ML-HSE06 predicts that CsCdSbTe₃ [P2₁/m, monoclinic] has an estimated smallest valence-to-conduction band separation at the same k-point of 1.49 eV. ML-r2SCAN predicts that Zn₂Ag₃PuO₆ [C2/m, monoclinic] has an estimated smallest valence-to-conduction band separation at the same k-point of 0.84 eV. ML-HSE06 gives Ba₃NiAs₂O₉ [P6₃/mmc, hexagonal] an estimated smallest valence-to-conduction band separation at the same k-point of 4.84 eV. ML-GW (G0W0@r²SCAN) gives LaAl₆AuO₁₂ [P1, triclinic] an estimated smallest valence-to-conduction band separation at the same k-point of 4.44 eV. ML-HSE06 predicts that Ba₄As₂Se [I4₁/amd, tetragonal] has an estimated smallest valence-to-conduction band separation at the same k-point of 1.31 eV. ML-HSE06 predicts that BaCa₂PuRe₂N₈ [P-3m1, trigonal] has an estimated smallest valence-to-conduction band separation at the same k-point of 2.10 eV. ML-r²SCAN+rVV10 predicts that C₁₀H₁₈N₈NiB₂ [P-1, triclinic] has an estimated smallest valence-to-conduction band separation at the same k-point of 2.55 eV. ML-r2SCAN predicts that Cs₂Li₃GaO₄ [P2₁/c, monoclinic] has an estimated smallest valence-to-conduction band separation at the same k-point of 4.40 eV. ML-HSE06 gives Na₆Sn₂(BO₃)₄(CrO₄) [Fd-3, cubic] an estimated smallest valence-to-conduction band separation at the same k-point of 3.52 eV. ML-HSE06 gives Sn₄Te₃S [P2₁/c, monoclinic] an estimated smallest valence-to-conduction band separation at the same k-point of 0.65 eV. ML-r²SCAN+rVV10 predicts that La₄Po₃Sb₅F₉ [C2, monoclinic] has an estimated smallest valence-to-conduction band separation at the same k-point of 0.71 eV. ML-r2SCAN predicts that AcGeO2(BO3) [P-1] has an estimated smallest valence-to-conduction band separation at the same k-point of 4.58 eV. ML-HSE06 gives AsHKN4O [P21/c] an estimated smallest valence-to-conduction band separation at the same k-point of 5.14 eV. ML-HSE06 predicts that AlCoO₃ [Pnma, orthorhombic] has an estimated smallest valence-to-conduction band separation at the same k-point of 3.85 eV. ML-HSE06 predicts that KLiNp₂Cl₁₂ [C2/m, monoclinic] has an estimated smallest valence-to-conduction band separation at the same k-point of 2.28 eV. ML-r²SCANh gives Ca₃Mg₂O₇ [Cmc2₁, orthorhombic] an estimated smallest valence-to-conduction band separation at the same k-point of 4.33 eV. ML-r2SCAN gives Na3CdSn2BiF12 [P-1] an estimated smallest valence-to-conduction band separation at the same k-point of 3.60 eV. ML-HSE06 predicts that NaAc(CO₃)₂ [Pmc2₁, orthorhombic] has an estimated smallest valence-to-conduction band separation at the same k-point of 6.69 eV. ML-HSE06 gives Ta₂Zn₄Re₃N₁₃ [Cm, monoclinic] an estimated smallest valence-to-conduction band separation at the same k-point of 2.40 eV. ML-r²SCAN+rVV10 gives IrSeF [P4₂mc, tetragonal] an estimated smallest valence-to-conduction band separation at the same k-point of 1.20 eV. ML-HSE06 gives Tl₂FePu₃O₁₂ [C2/m, monoclinic] an estimated smallest valence-to-conduction band separation at the same k-point of 2.02 eV. ML-r²SCAN+rVV10 gives Na₂PbHgCl₆ [P2₁/c, monoclinic] an estimated smallest valence-to-conduction band separation at the same k-point of 3.11 eV. ML-HSE06 gives K₂Tm₄O₆(CO₃) [Cm, monoclinic] (remark: 4f levels left out) an estimated smallest valence-to-conduction band separation at the same k-point of 5.65 eV. ML-HSE06 predicts that KAlWSiN4 [R3m] has an estimated smallest valence-to-conduction band separation at the same k-point of 2.32 eV.